Estimates from a network trained on simulations (not calculations).

We ran ML-r2SCAN+rVV10 on C8H5Mg4NaO4 (P-1) and found that its CBM effective mass is 2.75 m_e.
When Ag2CdGeO2S2 (Fmm2, #42) is calculated with ML-DFT-r2SCAN, the CBM effective mass is 0.187 m_e.
We ran ML-DFT-r2SCAN on SrGdRhO4 (Imma, #74) and found that its CBM effective mass is 0.93 m_e.
When Sr2Ga2O5 (Pbca, #61) is calculated with ML-r2SCAN+rVV10, the CBM effective mass is 0.39 m_e.
We ran ML-r2SCAN+U on Li3CrF6 (R3, #146) and found that its CBM effective mass is 15.2 m_e.
We ran ML-r2SCAN+rVV10 on P26H20N4O18Tl2 (P-1, #2) and found that its CBM effective mass is 3.9 m_e.
When Be2AsN3 (Cmc21, #36) is calculated with ML-DFT-r2SCAN, the CBM effective mass is 0.53 m_e.
We ran ML-DFT-r2SCAN on Sr3Si2As4 (C2/c, #15) and found that its CBM effective mass is 0.42 m_e.
We ran ML-r2SCAN+rVV10 on C12H15NO5 (P21) and found that its CBM effective mass is 8.4 m_e.
When Ba2Mo3WO8 (P21/c, #14) is calculated with ML-r2SCAN+U, the CBM effective mass is 2.53 m_e.
We ran ML-DFT-r2SCAN on BaAl2TeO6 (C2/c, #15) and found that its CBM effective mass is 2.54 m_e.
When RbK3Cu12Se8 (P-3m1, #164) is calculated with ML-r2SCAN+rVV10, without spin-orbit coupling, over all directions, the CBM effective mass is 0.41 m_e.